Learned estimates of DFT results for materials that may not exist:

With ML-HSE06 hybrid DFT, we obtain for the (010) face of ordered Hg0.5Mg0.5Se in Pna21, no. 33 (from the bulk band edges) an ionization energy of 6.48 eV.

With ML-r2SCAN+rVV10, we obtain for the (110) face of pyrite-type rhodium ditelluride a work function φ of 4.88 eV.

With ML-r2SCAN with HSE06 band edges, we obtain for V_O in YBiSc2(BO3)4 in R-3, no. 148 (under the most favorable growth conditions for the defect) (remark: further charges may be stable) a midgap formation energy of 2.84 eV.

Calculations on V5GaSi2 in P-4m2, no. 115 with ML-r2SCAN meta-GGA yield a heat of formation of -0.49 eV/atom.